Rough figures, taken from calculations and perturbed at random.

If you need the transfer energy from bulk Si to bulk Si0.5Ge0.5 for Be substituting for Ge or Si at the Si0.5Ge0.5/Si(001) heterointerface (2D concentration of 1.69×10¹⁴ atoms per cm²) (remark: the alloy is an ordered stand-in), approximate HSE gives about -0.74 eV.
Method: approximate HSE; property: E_bind (positive = bound) for neutral pair from neutral constituents; structure: Sc on Si's site next to Sc on Si's site in 4H-SiC (P63mc); value: about -0.7 eV.
Question: For NbC on GaP(001) (remark: this method failed a lab check: a barrier's change between two contacts on one III–V crystal; this method failed a lab check: a barrier's change between two nitrides or other such compounds on Si or Ge), what is the φBp in approximate r2SCAN with HSE06 band edges? Answer: about 1.13 eV.
The approximate r2SCAN+rVV10 with HSE06 band edges result for the valence band step from MgAl2Se4 to MoTe2 of MgAl2Se4 on MoTe2 (remark: this method failed a lab check: barrier for holes) is about 0.61 eV.
For the energy of partitioning from GaN into AlN of Cu_i at the AlN/GaN(0001) heterointerface (2D concentration of 2.85×10¹⁴ atoms per cm²), approximate r²SCAN yields 0.9 eV.
